| crystal | space group | functional | predicted band gap [eV] |
|---|---|---|---|
| Cu5AuGe | No. 65 | ML-DFT (r2SCAN) | 0.00 |